Properties predicted by machine learning for real and hypothetical materials:

[ML-r2SCAN] orthorhombic NiPd₃Cu₄ (101) surface (space group Immm, orthorhombic): specific surface energy = 1.7 J/m^2